Surrogate-model predictions for possibly hypothetical materials (not calculations)

ML-DFT (PBEsol) run on triclinic Li6SeO6 (1-10) surface in P-1 finished: IP = 5.06 eV
ML-r²SCAN+rVV10 run on monoclinic Li5AsO (010) surface in C2/c finished: IP = 3.10 eV